crystal	symmetry	case	theory	median lifetime (heat carriers) [ps]
cubic AcCu₇O₁₂ (actinium copper oxide)	Im3̄, No. 204	at 300 K	ML-r2SCAN meta-GGA	25.0
monoclinic Sc₂TaNi₂O₉ (scandium tantalum nickel oxide)	P2/m, No. 10	at 300 K	ML-r2SCAN+U	8.2
PdV2O2F8	P-1	at 300 K	ML-r2SCAN+rVV10	4.03
cubic Ca₄Fe₆O₁₂Se	I4̄3m, No. 217	at 300 K	ML-r2SCAN meta-GGA	5.9
AgCdNi2F8	C2/m	at 300 K	ML-r2SCAN+U	3.72
trigonal BaRhFe₂O₈ (barium rhodium iron oxide)	P3̄, No. 147	at 300 K	ML-r2SCAN+U	4.6
monoclinic dibasic lead sulfate (Pb₃O₂(SO₄))	P2₁/m, No. 11	at 300 K	ML-r2SCAN meta-GGA	3.75
Ba2Sr(BiO3)2	Pc	at 300 K	ML-r2SCAN meta-GGA	5.6
orthorhombic Sr₈Ti₃Mn₄SnO₂₄	Cmcm, No. 63	at 300 K	ML-r2SCAN+U	2.90
monoclinic InGa₂BiS₆ (indium gallium bismuth sulfide)	P2₁/c, No. 14	at 300 K	ML-r2SCAN meta-GGA	17.0
tetragonal MgCdTe₂ (magnesium cadmium telluride)	I4̄2d, No. 122	at 300 K	ML-r2SCAN meta-GGA	95
monoclinic LiAlZnInS₄	C2/m, No. 12	at 300 K	ML-r2SCAN meta-GGA	19.4